Estimates from a network trained on simulations:

Q: What does ML-r2SCAN+rVV10 give for Hg₃ZnY₆Ge₃S₁₈ (I4̄2m, No. 121)?
A: The vibrational free energy at 100 K is 31.7 meV per atom.

Q: What does ML-r2SCAN+rVV10 give for ScCa₃Se₄ (Cmmm, No. 65)?
A: The fraction of incident sunlight absorbed by an opaque specimen is 73.6 %.

Q: What does ML-r2SCAN give for Mg₂AlAs₃Ir₉ (Pm3̄n, No. 223)?
A: The speed of sound (transverse waves) is 2.47 km/s.

Q: What does ML-r2SCAN give for MgScSb₂Pd₈Pt₂ (Pmm2, No. 25)?
A: The minimum plasma frequency is 2.54 eV.

Task: estimate the ML-HSE06 + spin-orbit coupling result for the In₀.₅Ga₀.₅P/Si₀.₄₆₈₇₅Ge₀.₅₃₁₂₅ heterojunction, coherently strained to (110)-oriented Ge.
Answer: predicted band gap of the second layer 0.93 eV

Q: What does ML-r2SCAN give for Rh₂Ga₂Cu₃CaO₁₂ (Pn3̄, No. 201)?
A: The cohesive energy of the solid is 4.63 eV atom⁻¹.

Q: What does ML-r2SCAN give for Sn₅Mn (I4/mcm, No. 140)?
A: The bulk resistivity × electron mean free path is 16.2 ×10⁻¹⁶ Ω m².

Task: estimate the ML-r2SCAN result for Hf₂CrTi (P4/mmm, No. 123).
Answer: visible light transmittance of a 10 nm film 29.0 %

Task: estimate the ML-r2SCAN result for monoclinic TmO₂H.
Answer: m*_DOS,h 2.40 m₀

Task: estimate the ML-r2SCAN result for In₂ZnMgLa (I4mm, No. 107).
Answer: reflectivity at the dip 55.8 %

Task: estimate the ML-r2SCAN result for Ir₅WMg₂B₂ (P4/mbm, No. 127).
Answer: predicted electronic band gap Eg with SOC included 0.00 eV

Q: What does ML-r2SCAN+rVV10 give for Sr2Na4SnSb3 (P-4m2)?
A: The σ_abs/V for a small spherical nanoparticle in water at λ = 400–700 nm is 11.3 μm²/μm³.

Task: estimate the ML-r2SCAN result for AlMo₂Mn (Fm3̄m, No. 225).
Answer: largest local moment 2.93 μB

Task: estimate the ML-r2SCAN+U result for ordered Hf₀.₅Ti₀.₅O₂ (P4̄2₁m, No. 113).
Answer: speed of sound (transverse waves) 3.84 km/s

Task: estimate the ML-r2SCAN result for Ir₁₈Tc₃Nb₃Ta (P4̄2₁m, No. 113).
Answer: imaginary dielectric function ε2 (interband only) at 2 eV 40.1

Task: estimate the ML-r2SCAN+rVV10 and r2SCAN result for BeHg₂S₃ (Cmc2₁, No. 36).
Answer: electron-polaron binding energy Eb 19 meV

Task: estimate the ML-r2SCAN result for Sc₆Al₂SiPd₁₂Au₃ (Pmmm, No. 47).
Answer: resistivity–mean free path product along the best axis 12.6 ×10⁻¹⁶ Ω m²

Task: estimate the ML-r2SCAN+rVV10 result for Mn₂Rb₃S₄ (C2/c, No. 15).
Answer: elastic constant C13 16 GPa

Q: What does ML-r2SCAN+rVV10 give for amorphous Al61Cu30La9 oxide (remark: a learned potential made the glass)?
A: The average cation coordination number is 4.72.

Q: What does ML-r2SCAN give for Ti4MgIn (Cmmm)?
A: The imaginary dielectric function ε2 (interband only) at 0.5 eV is 45.2.

Task: estimate the ML-r2SCAN result for Al₅Zr₄Ca (P4/mmm, No. 123).
Answer: imaginary dielectric function ε2 (interband only) at 3 eV 15.0

Task: estimate the ML-r2SCAN result for C₇H₄N₄O₃Zn (C222₁, No. 20).
Answer: average acoustic velocity 2.27 km/s

Task: estimate the ML-r2SCAN result for Sr2Ga2Al3 (C2/m).
Answer: reflectance at a wavelength of 450 nm 56.3 %

Q: What does ML-DD-r2SCANH with spin-orbit coupling give for Au2CdSiTe2S2 (Fmm2)?
A: The energy by which the lowest direct gap exceeds the band gap with the DD-r2SCANH functional is 0.109 eV.